Machine-learning estimates, not calculations

We ran ML-estimated HSE06 on Ba occupying one Hf site immediately neighbouring a single La atom replacing Hf in monoclinic HfO2 and found that its defect-pair binding energy for Ba_Hf(-2) + La_Hf(-1) → Ba_Hf–La_Hf(-3) is -0.08 eV.
When the Mg_Si substitutional defect and a single Si atom replacing C on neighbouring sites in 4H-SiC is calculated with ML-HSE06 (remark: shallow levels aren't counted), the (+5/+3) level measured from the valence band maximum is 0.1 eV.